Rough figures, taken from calculations and perturbed at random

According to approximate r2SCAN, diffusing Zr interstitials carrying total charge +4 in SiC [P63mc] (4H) has a migration barrier (within the (0 0 1) plane) of 1.7 eV.